Rough figures, taken from calculations and perturbed at random.

Our approximate r2SCAN with hybrid band edges estimate of the VBM of Ga2AsSb relative to TiO2 for amorphous TiO2 on top of Ga2AsSb (remark: a learned potential made the glass; this method failed its lab check) is about 3.5 eV.
If you need the energy of segregation to the interface from within Al0.5Ga0.5As for the Al0.5Ga0.5As/GaAs(001) heterojunction with an interfacial Sb_As defect (1.56×10¹⁴/cm²), approximate hybrid DFT (HSE06) gives about -0.19 eV.
The approximate DFT (r2SCAN) functional places the unrelaxed W_sep for a Ti3Tc/amorphous Al2O3 gate stack (remark: a learned potential made the glass) at 3.8 J m⁻².
Here the energy of segregation to the interface from within Si0.5Ge0.5 for Se incorporated on Ge or Si sites at the boundary between the Si0.5Ge0.5 layer and the underlying Si(111) (1.95×10¹⁴/cm²) (remark: the alloy is an ordered stand-in) is given by approximate DFT (r2SCAN) as about 0.08 eV.
